Estimates for ideal, clean interfaces

Q: What does ML-estimated r2SCAN+rVV10 give for the VN(100)/Ti4O5(101) interface?
A: The work of separation is 2.9 J m⁻².

Q: What does ML-estimated r2SCAN+rVV10 give for P-6m2 MoP(10-10) on Fd-3m LuIr2(100)?
A: The work of separation is 3.8 J m⁻².

Task: estimate the ML-estimated r2SCAN+rVV10 result for F-43m CdS(110) on P4/nmm LaCuOSe(100).
Answer: work of separation 0.6 J m⁻²

Q: What does ML-estimated r2SCAN+rVV10 give for the Ba2PdF6(100)/ZnTe(100) interface?
A: The work of separation is 0.9 J m⁻².

Q: What does ML-estimated r2SCAN+rVV10 give for the Co2MnSi(111)/hexagonal La(0001) interface?
A: The work of separation is 3.8 J m⁻².

Task: estimate the ML-estimated r2SCAN+rVV10 result for the fcc Co(110)/AuSn(10-11) interface.
Answer: work of separation 3 J m⁻²

Task: estimate the ML-estimated r2SCAN+rVV10 result for Ia-3 Ho2O3(100) on Fm-3m Rb2SnCl6(100).
Answer: work of separation 0.6 J m⁻²

Task: estimate the ML-estimated r2SCAN+rVV10 result for the AlInN2(100) [wurtzite (11-20)]/Rb2Te(111) interface.
Answer: work of separation 0.4 J m⁻²

Task: estimate the ML-estimated r2SCAN+rVV10 result for the VNi3(001)/NbAs(001) interface.
Answer: work of separation 5.2 J m⁻²

Q: What does ML-estimated r2SCAN+rVV10 give for the PaAs(100)/BaNb4O6(001) interface?
A: The work of separation is 2.3 J m⁻².

Q: What does ML-estimated r2SCAN+rVV10 give for the HfRu(110)/Co2MnSi(110) interface?
A: The work of separation is 4.4 J m⁻².

Q: What does ML-estimated r2SCAN+rVV10 give for the Ni3Si(100)/Bi2TeO6(010) interface (remark: this method failed a lab check: work of separation)?
A: The work of separation is 2.6 J m⁻².